Output of a DFT surrogate for materials that may not exist (not first-principles results)

When Li2Sn2Se3 (R-3m) is calculated with ML-r2SCAN, the high-frequency dielectric constant ε∞ is 12.4.
When C₁₁H₁₉NO₈ (P2₁) is calculated with ML-r2SCAN, the high-frequency dielectric constant ε∞ is 2.42.
We ran ML-HSE06 on Bi₂CdO₄ (P1̄) and found that its high-frequency dielectric constant ε∞ is 4.87.
When Rb2MnTe2 (Ibam) is calculated with ML-HSE06, the high-frequency dielectric constant ε∞ is 4.11.
When Sr₄TiNiF₁₄ (P3̄m1) is calculated with ML-r²SCAN+U and HSE06, the high-frequency dielectric constant ε∞ is 2.36.
We ran ML-HSE06 on Sr₂AlNbO₆ (Cmc2₁) and found that its high-frequency dielectric constant ε∞ is 3.71.
When Mg₃Ti₂O₇ (I4/mmm) is calculated with ML-HSE06, the high-frequency dielectric constant ε∞ is 4.46.
When C21H24O11 (P1) is calculated with ML-r2SCAN, the high-frequency dielectric constant ε∞ (r2SCAN) is 2.57.
When KGa₃O₅ (P3₁21) is calculated with ML-r²SCANh, the high-frequency dielectric constant ε∞ is 2.98.
When K6Eu3SnGe3Se19 (Cc) is calculated with ML-HSE06, the high-frequency dielectric constant ε∞ is 5.41.
When Cs₅SiAs₃ (Pnma) is calculated with ML-HSE06, the high-frequency dielectric constant ε∞ is 5.51.
When Sr₃Sc₃Cu₃Te₆AuS₄ (P1̄) is calculated with ML-r2SCAN, the high-frequency dielectric constant ε∞ (r2SCAN) is 10.3.
When Li₂Mg₁₁S₁₂ (P3̄m1) is calculated with ML-r2SCAN, the high-frequency dielectric constant ε∞ (r2SCAN) is 4.76.
When InGa₂N₃ (Cmc2₁) is calculated with ML-HSE06, the high-frequency dielectric constant ε∞ is 5.68.
We ran ML-r²SCAN and HSE06 on Mg₄Ni₃Hg₂Te₃O₁₈ (C2/m) and found that its high-frequency dielectric constant ε∞ is 3.68.
When Mn4Te3Se (P-6m2) is calculated with ML-r2SCAN, the high-frequency dielectric constant ε∞ (r2SCAN) is 10.7.
We ran ML-r²SCAN+U and HSE06 on CuZnPdF6 (C2/c) and found that its high-frequency dielectric constant ε∞ is 2.64.
When Sr₄AlNbO₈ (P2₁/c) is calculated with ML-r2SCAN, the high-frequency dielectric constant ε∞ is 3.73.
When Hf₃PdO₆ (P2/m) is calculated with ML-r2SCAN, the high-frequency dielectric constant ε∞ is 6.40.
When GeTaF₇ (P2₁/m) is calculated with ML-HSE06, the high-frequency dielectric constant ε∞ is 2.60.
When Sr₈Ca₄P₆O₂₇ (P2₁) is calculated with ML-r2SCAN, the high-frequency dielectric constant ε∞ (r2SCAN) is 2.88.
We ran ML-r²SCAN0 on Gd₂W₃O₁₂ (Pm) and found that its high-frequency dielectric constant ε∞ is 2.84.
When HfNb₂O₇ (Ima2) is calculated with ML-r²SCANh, the high-frequency dielectric constant ε∞ is 4.83.
We ran ML-r2SCAN on Ba2Y2O5 (Ima2) and found that its high-frequency dielectric constant ε∞ is 3.74.